compound	space group	system	functional	remark	result
amorphous P62Sr38 oxide	-	-	ML-r2SCAN	a learned potential made the glass	static relative permittivity 8
chalcopyrite CdSiSb₂	-	-	ML-r2SCAN	-	average lattice thermal conductivity κL at 300 K without isotope scattering (Boltzmann transport equation, r2SCAN) 6 W/m·K
junction between CdMgSe (Cd fraction 0.25) and HgMgSe (Hg fraction 0.25), (001) orientation, at the in-plane lattice constant of InP	-	-	ML-HSE06 + SOC	this method failed a lab check	barrier height for holes going from Cd₀.₂₅Mg₀.₇₅Se to Hg₀.₂₅Mg₀.₇₅Se -0.3 eV
BaRh₂Mg₂	P1̄, #2	-	ML-r2SCAN	-	ΔHf -0.3 eV/atom
K₃Mn₃Co₂P₃O₁₇	P1̄, #2	-	ML-HSE06	-	estimated band gap 2.5 eV
CdPoO₃	R3̄m, #166	-	ML-r2SCAN+rVV10	-	bulk modulus B0 91 GPa
orthorhombic Zr₂WO₄(PO₄)₂	-	N on the O site	ML-HSE06	further charges may be stable	(−/0) defect level above the top of the valence band 2.0 eV
amorphous C35As14Te51	-	-	an ML model of a learned potential	-	mass density ρm 4.9 g/cm3
glassy Ga₁₃P₁₅Te₇₂	-	-	an ML model of a learned potential	-	mass density ρm 5.3 g/cm3
glassy SiLaOxNy (Si:La = 70:30, O:N = 64:36)	-	-	ML-r2SCAN	a learned potential made the glass	estimated band gap including tail states 3.3 eV
amorphous Zr63Ta24Ba13 oxide	-	-	ML-r2SCAN+rVV10	a learned potential made the glass	material density 6.1 g/cm3
solid solution of yttrium in ruthenium at a temperature of 500 K	-	-	ML-r2SCAN	-	Gibbs free energy of grain boundary segregation -1.1 eV
Sc₁₅Nb₃Zn₄₀Mo₂	Pmma, #51	-	ML-r2SCAN	-	estimated band gap 0.0 eV
La4AuSn8	Pmm2	-	ML-r2SCAN	-	plasma frequency 3.3 eV
La₁₅Mg₆Sc₃Zn₆Ag₂₂	Immm, #71	-	ML-r2SCAN	-	plasma frequency 2.4 eV
body-centered cubic Mo	-	dilute Ga solute	ML-r2SCAN	-	heat of solution with respect to the pure elemental solute -0.2 eV